ML-r2SCAN+rVV10 gives rhombohedral KTmS2 in R-3m, no. 166 (calculated at 300 K) a kL (no isotope scattering) of 6 W/m-K.
ML-r2SCAN and r2SCAN+rVV10 gives monoclinic Bi2In4Se9 in P21/m, no. 11 a high-frequency dielectric constant ε∞ of 10.
ML-r2SCAN+rVV10 with HSE06 band edges gives single-layer phosphorene supported on Sc(0001) (remark: this method failed a lab check) an n-type Schottky barrier height of 0.8 eV.
ML-hybrid DFT (HSE06) gives monoclinic K3Y2BiSe6 in C2/m, no. 12 an estimated electronic band gap of 3.2 eV.
an ML model of a learned potential gives As–Te–Se glass (12 at.% As, 79 at.% Te and 9 at.% Se) a specific mass of 5.6 g/cc.
an ML model of the study of a defect (r2SCAN, against HSE06's band edges) gives a H_i center in triclinic Sr3Ga4O9 in P-1, no. 2 (remark: further charges may be stable) an E_f(defect) at EF = (EV + EC)/2 for the most favorable chemical potentials of 0.1 eV.
ML-r2SCAN+rVV10 gives SiBSrTiOx glass (Si:B:Sr:Ti = 35:27:20:18) (remark: a learned potential made the glass) an E of 58 GPa.
ML-r2SCAN+rVV10 predicts that the (11-20) surface of ZnInAsS in R3m has an ionization potential (IP) of 5.3 eV.
ML-DFT (r2SCAN) gives the hexagonal K6CoSe4 (10-10) surface in P63mc, no. 186 (from the bulk band edges) an ionization potential (IP) of 2.5 eV.
ML-r2SCAN+rVV10 gives a P4132 Nb3Al2C(110)/Pna21 MgGeN2(010) junction (remark: this method failed a lab check) a separation work of 2.6 J/m^2.
ML-HSE06 + SOC predicts that In0.1875Ga0.8125Sb/AlAs0.0625Sb0.9375 on InP(001) (remark: this method failed a lab check) has a VBO (In0.1875Ga0.8125Sb − AlAs0.0625Sb0.9375) of 0.6 eV.
ML-DFT (r2SCAN) predicts that the dilute limit of Mn doping in omega-Hf has a solution enthalpy referenced to the pure solute element of 0.5 eV.
ML-DFT (r2SCAN) predicts that Sc2Mn4Ga4Si8Ge3 in P1 has a shear modulus μ of 86 GPa.
ML-DD-RSH-CAM with spin-orbit coupling predicts that orthorhombic LiScAlTeAsO9 in Cmm2, no. 35 has an estimated electronic band gap of 5.0 eV.
ML-DFT-PBEsol gives the tetragonal ordered Ta0.375Nb2.625Se (112) surface in P4mm, no. 99 an E_surf of 1.7 J/m^2.
ML-DFT (r2SCAN) gives Si-Ca-O-N glass (cation ratio Si:Ca = 89:11, N/(N+O) = 0.63) (remark: a learned potential made the glass) a static dielectric constant of 8.